A machine-learned model estimated all of the following values to approximate the stated functional; they are not calculations or measurements. Some random noise has been added.

For Ni on Si's site next to interstitial Au in zinc-blende SiGe (F-43m, an ordered alloy), ML-estimated HSE06 gives the binding energy of the complex (neutral defects, isolated defects minus complex) as 1.7 eV.
Using ML-estimated HSE06, we find that the stepwise interstitial binding energy for diamond cubic Si (Fd-3m) containing an interstitial Fe atom attached to a single SeV defect (remark: all defects neutral) is about 3.4 eV.
For the binding energy (positive if they attract) (between neutral defects) for B on Si's site next to interstitial Fe in zinc-blende SiGe (F-43m, an ordered alloy), the ML-estimated HSE06 value is 1.39 eV.
The predicted pairing energy (positive = bound) for neutral defects for a Nb-on-Si substitution complexed with a Ru-on-Si substitution (NbSi–RuSi) in zinc blende SiGe (ordered alloy phase), using ML-estimated HSE06, is 1.4 eV.
The ML-estimated HSE06 result for the binding energy (neutral pair from neutral constituents, positive if bound) of Ni incorporated on the Ge sublattice adjacent to Se incorporated on the Si sublattice (NiGe–SeSi) in zincblende Si0.5Ge0.5 (ordered alloy phase) is 2.1 eV.
Note that the ML-estimated HSE06 pairing energy for neutral defects (> 0 is attractive) for a Ru_{i}-F_{Ge} pair in Ge is 2.3 eV.
Entry for a defect pair of a Mn atom occupying a Ge lattice site and a B interstitial defect (Mn<sub>Ge</sub>–B<sub>i</sub>) in zinc-blende Si<sub>0.5</sub>Ge<sub>0.5</sub> (an ordered alloy): ML-estimated HSE06 binding energy (positive if they attract) (between neutral defects) = about 3.3 eV.
